Estimates only: a machine-learned model predicted what each named method would give, and no value below is a calculation or measurement. Some random noise has been added.

Within the estimated HSE06 approximation, the association energy (isolated defects minus complex) for neutral defects for the (P_Zn + Sr_Zn) complex in cubic ZnS takes the value about 1.3 eV.
Q: What is the estimated r²SCAN segregation energy (energy change on moving the dopant from inside the semiconductor to its most stable interface site) for a substitutional Bi atom at the interface between Sc$_{3}$RuC$_{4}$ and Si (110) (remark: an idealized interface)? A: -1.8 eV.
Question: For a substitutional S atom at the interface of Pt on Si (110) (remark: an idealized interface), what is the solute segregation energy (energy with the dopant at its preferred interface site less that with it in the semiconductor) in estimated r²SCAN? Answer: -2.5 eV.
The estimated HSE06 number for the pairing energy for neutral defects (positive if bound) of a complex of substitutional Pd and an interstitial Pd atom (Pd_Ge–Pd_i) in diamond-cubic Ge (Fd-3m, no. 227) is about 1.4 eV.
Estimated r²SCAN puts the interfacial work of separation for the Cu (111)/MoO$_{2}$ (010) interface after the addition of Si impurities at 9.9e14 cm⁻² (remark: not checked against measurements) at about 0.9 J m-2.
Q: What is the estimated HSE06 pairing energy for neutral pair from neutral constituents (positive if bound) for a vacancy of Ge next to vanadium on Ge's site in zinc-blende SiGe (F-43m, an ordered alloy)? A: 2.3 eV.
In the estimated r²SCAN description of one Cr atom in an interstitial position at the interface that Ge (110) forms with V$_{3}$Ge (relaxed from COD 1538974) (remark: an idealized interface), the interface segregation energy (lowest-energy interface site minus semiconductor bulk site) is -3.5 eV.
Result for an interface holding 3.0 atoms/nm² of C between In (101) and N-terminated tungsten carbide-type TaN (0001) (remark: not checked against measurements), estimated r²SCAN level, impurity-modified work of separation: 1.78 J m-2.
The predicted segregation energy (best interface site versus semiconductor bulk, negative values favour pile-up) for the ZrSi$_{2}$/SiGe (100) interface with the F_i defect (remark: an idealized interface), using estimated r²SCAN, is about -1.28 eV.
Using estimated r²SCAN, we find that the impurity-modified work of separation for an overlayer of Pt (111) on SnO$_{2}$ (101) with a sheet density of 1.0e15 F atoms per cm² at the buried interface (remark: not checked against measurements) is 1.1 J m-2.
The value we adopt for the estimated HSE06 defect binding energy (pair and separate parts all uncharged, positive means bound) of a single N atom replacing Se and Bi on the W sublattice in adjacent positions in the 1L WSe$_{2}$ lattice is 0.71 eV.
Estimated HSE06 puts the complex binding energy (positive if bound) for neutral pair from neutral constituents for the (Zn_{i}–Be_{B}) defect complex in zinc-blende boron arsenide at about 2.7 eV.
Within the estimated r²SCAN approximation, the bulk-to-interface segregation energy for Sb on a host lattice site at the interface of TaRh$_{3}$ on Si (110) (remark: an idealized interface) takes the value -0.66 eV.
Next is a vacancy of O next to Si on Hf's site in HfZrO4 (Pc, an ordered alloy), where estimated HSE06 puts the association energy for neutral pair from neutral constituents (positive = bound) at about 0.87 eV.
With the estimated HSE06 functional, the E_bind (> 0 is attractive) for neutral defects for a Sr substitutional on Si paired with a Ca substitutional on Si (Sr_Si–Ca_Si) in β-silicon nitride (P6₃/m, No. 176) works out to about 1.2 eV.
For a system consisting of the (O_{i}–Ni_{i}) defect complex in rhombohedral perovskite AlLaO3, the estimated HSE06 E_bind (energy cost of separating the pair) for neutral defects is about 2.7 eV.
Based on estimated r²SCAN, the segregation energy (best interface site versus semiconductor bulk, negative values favour pile-up) for B on the Si sublattice at the interface of Si (100) with an overlayer of Ta$_{2}$AlC (remark: an idealized interface) is estimated at -0.9 eV.
